Estimates from a network trained on simulations for materials that may not exist

We ran ML-HSE06 + SOC on the In0.25Ga0.75As0.1875Sb0.8125/HgxCd1−xSe (x = 0.0625) heterojunction grown on Hg0.5Mg0.5Se(110) (remark: this method failed a lab check) and found that its VBO (first layer − the second layer) is 1.38 eV.
When Cmc21 MoP2(111) on Pm-3m PbTiO3(100) is calculated with ML-r2SCAN+rVV10 (remark: this method failed a lab check), the work per unit area to separate the interface into two free surfaces is 1.25 J/m².